Estimates only: a machine-learned model predicted what each named method would give, and no value below is a calculation or measurement. Some random noise has been added.

For a system consisting of the CaAl$_{2}$/Si(111) heterointerface hosting the Mg_Si substitutional defect (remark: an idealized interface), the estimated r2SCAN segregation energy (minimum dopant energy over interface sites minus its energy within the semiconductor) is about -2.0 eV.
Estimated r2SCAN predicts the dopant segregation energy for a single C interstitial at the interface that Si(100) forms with RhBi (remark: an idealized interface) to be -1.9 eV.
Within estimated r2SCAN, the dopant segregation energy for interstitial Sc at the interface that Si(100) forms with ScNi$_{2}$Ga (relaxed from COD 1523490) (remark: an idealized interface) comes to -1.96 eV.
The predicted interfacial segregation energy for the Ir (fcc)/Si(111) interface with the Nb interstitial (remark: an idealized interface), using estimated r2SCAN, is about -3.4 eV.
The estimated r2SCAN data give the dopant segregation energy for one H atom in an interstitial position at the interface of Ge(100) with an overlayer of Pd (remark: an idealized interface) as -1.1 eV.
Q: What is the estimated r2SCAN segregation energy per atom (most stable interface position minus a position inside the semiconductor) for the Zr interstitial at an interface site in the W/Ge(111) stack (remark: an idealized interface)? A: -3.2 eV.
Within estimated r2SCAN, the minimum segregation energy (interface minus semiconductor interior, at the most favourable site) for Be on a host lattice site at the interface of Ni$_{3}$Ge (Cu3Au type) on Ge(111) (remark: an idealized interface) comes to about -0.5 eV.
When the In-on-Si substitution at the SiGe(110) face beneath a layer of RhSi (remark: an idealized interface) is treated with estimated r2SCAN, the minimum segregation energy (interface minus semiconductor interior, at the most favourable site) is -0.9 eV.
Note that the estimated r2SCAN interface segregation energy for substitutional Al at the interface between Pt$_{5}$Ga$_{3}$ (relaxed from COD 1523253) and Si(100) (remark: an idealized interface) is -1.8 eV.
For As on the Si sublattice sitting between the Lu film and the Si(111) surface (remark: an idealized interface), we find the estimated r2SCAN segregation energy per dopant atom to be about -1.14 eV.
What does estimated r2SCAN give for the segregation energy (final minus initial energy as the dopant leaves the semiconductor interior for the best interface site) of Zr at an interstitial site at the interface of a-Ga$_{2}$O$_{3}$ on Ge(100) (remark: an idealized interface; a learned potential made the glass)? -6.2 eV.
Density functional theory with estimated r2SCAN puts the energy of segregation (dopant at the optimal interface site minus dopant in the semiconductor) for Co at an interstitial site at the interface of Si(110) with an overlayer of La (remark: an idealized interface) at -1.8 eV.
For P substituting for Si at the interface of Er on Si(111) (remark: an idealized interface), we find the estimated r2SCAN bulk-to-interface transfer energy (dopant energy at the best interface site minus that in the semiconductor) to be about -1.1 eV.
The estimated r2SCAN number for the interface segregation energy (referenced to the dopant inside the semiconductor, negative if the best interface site attracts it) of Mg on the Si sublattice at the a-Tb$_{2}$O$_{3}$/Si(100) interface (remark: an idealized interface; a learned potential made the glass) is -2.00 eV.
This section concerns an interstitial Nb atom placed at the a-Al$_{0.5}$Ca$_{0.5}$O$_{0.91}$N$_{0.23}$-on-Si$_{3}$Ge(001) interface (remark: an idealized interface; a learned potential made the glass), whose best-site segregation energy in estimated r2SCAN is -0.34 eV.
Result for Ge on the Si sublattice at the buried interface of a-Al$_{2}$Mg$_{2}$O$_{5}$-covered Si(100) (remark: an idealized interface; a learned potential made the glass), estimated r2SCAN level, segregation energy (minimum dopant energy over interface sites minus its energy within the semiconductor): -0.15 eV.
Applied to As substituting for Ge at the Ge(100) face beneath a layer of Ta$_{5}$Si$_{3}$ (remark: an idealized interface), estimated r2SCAN gives the best-site segregation energy (interface minus semiconductor interior) as -0.9 eV.
